Estimated by a model fitted to DFT

* β-Ga2O3, Si_Ga-N_i pair: ML-predicted HSE06 binding energy at E_F = the host's own trapped hole's level -0.81 eV
* hafnon, HfSiO4, P_Si-Be_i complex: surrogate HSE06 stabilization energy of the pair in P_Si(-3) + Be_i(0) → P_Si–Be_i(-3) 2.41 eV
* SiC (F-43m), Co substituting Si and migrating via a Si vacancy in the +1 charge state, 3C: ML-r2SCAN migration barrier 5.73 eV
* monoclinic HfO2 (P21/c), interstitial H next to interstitial Mn: ML-estimated HSE06 (remark: shallow levels aren't counted) +2/+1 level relative to the VBM 3.12 eV
* rutile SnO2 (P42/mnm), Nb on Sn's site next to Se on O's site: ML-estimated HSE06 (remark: shallow levels aren't counted) location of ε(+5/+3) above the valence band edge 0.34 eV
* wurtzite ZnO, nearest-neighbour pair of interstitial F and an extra Ni atom between lattice sites: estimated HSE06 binding energy of the complex formed via F_i(-1) + Ni_i(+1) → F_i–Ni_i(0) 0.8 eV
* monoclinic ZrO2, W on Zr's site next to interstitial F: ML-predicted HSE06 (remark: shallow levels aren't counted) transition level above valence band (-1/-2) 4.93 eV
* cubic GaAs, interstitial H and Ta occupying one Ga site on neighbouring sites: ML-HSE06 (remark: shallow levels aren't counted) position of the +3/+1 level above the VBM 0.02 eV
* zinc-blende SiGe, first-neighbour pair formed by one Sn atom in place of a host Si atom and one Pd atom in place of a host Ge atom, an ordered alloy: ML-estimated HSE06 (remark: shallow levels aren't counted) transition level for -1/-2 relative to the VBM 1.09 eV
* silicon, extra Na atom between lattice sites next to an extra Mn atom between lattice sites: ML-predicted HSE06 (remark: shallow levels aren't counted) +2/+1 transition level relative to the CBM (downward) 0.49 eV
* zinc-blende BN, silicon at a boron site paired with zirconium in place of one boron atom: ML-HSE06 (remark: shallow levels aren't counted) thermodynamic +1/0 level above the valence band 4.25 eV
* β-Si3N4, Al_Si-Te_N pair: estimated HSE06 charge-conserving binding energy for Al_Si(0) + Te_N(+2) → Al_Si–Te_N(+2) 1.71 eV